Machine-learning estimates, not calculations

Crystal	Case	Functional	Migration barrier [eV]
HfO2	Mg_i(0), monoclinic	ML-r2SCAN	2.32